{"compound": "NaNbMo2S6 (sodium niobium molybdenum sulfide)", "space_group": "P-3, No. 147", "method": "ML-r2SCAN+rVV10 shifted to the HSE06 gap", "estimated absorption edge offset above Eg [eV]": 0.247}
{"compound": "KNbN2 (potassium niobium nitride)", "space_group": "C2/c, No. 15", "method": "ML-r2SCAN+rVV10 shifted to the HSE06 gap", "long-wavelength refractive-index anisotropy": 0.204}
{"compound": "ZnN4H8S", "space_group": "P2_1, No. 4", "method": "ML-r2SCAN+rVV10", "heat of formation with spin-orbit effects included [eV/atom]": -0.35}
{"compound": "S7H9BrO2", "space_group": "R3, No. 146", "method": "ML-r2SCAN+rVV10 shifted to the HSE06 gap", "long-wavelength refractive-index anisotropy": 0.132}
{"compound": "Mg3Ir4Au8O3", "space_group": "Cmcm", "method": "ML-r2SCAN meta-GGA", "spin polarization at EF [%]": -4}
{"compound": "AlGaN2(000-1) covered by TiCr2", "method": "ML-r2SCAN with HSE06 band edges", "remark": "this method failed a lab check", "p-SBH [eV]": 2.94}
{"compound": "SrAlGeH", "space_group": "P3m1", "system": "at 300 K", "method": "ML-r2SCAN meta-GGA", "volumetric specific heat at constant volume [MJ/(m³ K)]": 1.58}
{"compound": "ZrB (zirconium boride)", "space_group": "Pnma, No. 62", "method": "ML-r2SCAN meta-GGA", "spectral reflectance R(λ) at 450 nm [%]": 42.5}
{"compound": "Ni3LiTe2 (nickel lithium telluride)", "space_group": "I4/mmm, No. 139", "method": "ML-r2SCAN meta-GGA", "elastic constant C33 [GPa]": 99}
{"compound": "Y-Nb-Rh compound YNb2Rh2", "space_group": "I4/mmm, No. 139", "method": "ML-r2SCAN meta-GGA", "interband imaginary permittivity ε″ at 1.25 eV": 22.0}
{"compound": "InSiSbO6", "space_group": "P312, No. 149", "method": "ML-r2SCAN meta-GGA", "maximum shear piezoelectric coefficient d [pC/N]": 1.54}
{"compound": "Ba-Ni-Cu-Ga compound BaNi2CuGa4", "space_group": "R-3m, No. 166", "method": "ML-r2SCAN meta-GGA", "largest intraband plasma frequency [eV]": 5.87}